{"formula": "Mn₂BeC", "sg": "R-3m", "xc": "ML-r2SCAN+rVV10", "predicted band gap [eV]": 0.00}
{"formula": "amorphous niobium hafnium yttrium silicon oxide (Hf/(Nb+Hf+Y+Si) = 0.34, Y/(Nb+Hf+Y+Si) = 0.22, Si/(Nb+Hf+Y+Si) = 0.06)", "xc": "ML-r2SCAN+rVV10", "remark": "a learned potential made the glass", "density [g/cm³]": 6.18}
{"formula": "Hf₂Th₂₀Zr₃N₂₅", "sg": "P-6m2", "xc": "ML-r2SCAN, quasi-harmonic to first order", "mean linear thermal expansion at 300 K by r2SCAN [10⁻⁶/K]": 7.0}
{"formula": "Zr3S4", "sg": "Cmmm", "xc": "ML-DFT (r2SCAN)", "plasma frequency [eV]": 5.20}
{"formula": "NaZn2GaTe4", "sg": "I-4", "xc": "ML-hybrid DFT (HSE06)", "electronic permittivity": 6.87}
{"formula": "ScCuSbS (010)", "sg": "P2₁/c", "case": "from the bulk band edges", "xc": "ML-DFT (r2SCAN)", "ionization potential [eV]": 4.59}
{"formula": "Y₃Al₅", "sg": "Cmcm", "case": "Al vacancy (V_Al) diffusion, path: the easiest", "xc": "ML-r2SCAN on a learned potential's paths", "migration barrier [eV]": 0.66}
{"formula": "SrScZn4", "sg": "P6/mmm", "case": "(10-11) surface", "xc": "ML-DFT (r2SCAN)", "adsorption energy of O by r2SCAN [eV]": -2.11}